Surrogate-model predictions

According to surrogate r2SCAN+rVV10, rhombohedral Zr3O (10-11) grown on hexagonal CdSe (11-20) (remark: this method failed a lab check: work of separation) has a work of separation W_sep of 1.98 J/m².

According to surrogate r2SCAN+rVV10, hexagonal Pt2B (10-10) grown on 3C-Ag (111) has a work of separation W_sep of 2.44 J/m².

According to surrogate r2SCAN+rVV10, hexagonal K3P (0001) grown on trigonal Ho2O2Se (0001) has a work of separation W_sep of 0.33 J/m².

According to surrogate r2SCAN+rVV10, orthorhombic Pd7Se4 (010) grown on monoclinic Ni5Ge3 (110) has a work of separation W_sep of 2.8 J/m².

At the surrogate r2SCAN+rVV10 level, CsCl-type HoMg (100) grown on body-centered cubic Nb (110) shows a work of separation W_sep of 2.84 J/m².

At the surrogate r2SCAN+rVV10 level, orthorhombic MoP2 (010) grown on monoclinic HgCdO2 (100) (remark: this method failed a lab check: work of separation) shows a work of separation W_sep of 1.55 J/m².

At the surrogate r2SCAN+rVV10 level, orthorhombic ZrPtGe (101) grown on face-centered cubic Al (110) shows a work of separation W_sep of 2.66 J/m².

According to surrogate r2SCAN+rVV10, cubic LaMg2 (111) grown on cubic TaIr3 (111) has a work of separation W_sep of 3.36 J/m².

According to surrogate r2SCAN+rVV10, rhombohedral KPrS2 (0001) grown on hexagonal BN (0001) has a work of separation W_sep of 0.23 J/m².

According to surrogate r2SCAN+rVV10, P21/m TaSe3(001) on Pa-3 MgTe2(110) (remark: this method failed a lab check: work of separation) has a work of separation W_sep of 0.39 J/m².

According to surrogate r2SCAN+rVV10, Cmcm HfTe5(010) on Fm-3m Rh(100) has a work of separation W_sep of 1.85 J/m².

According to surrogate r2SCAN+rVV10, Pm-3m ThTe(110) on P63mc ZnO(10-10) (remark: this method failed a lab check: work of separation) has a work of separation W_sep of 2.06 J/m².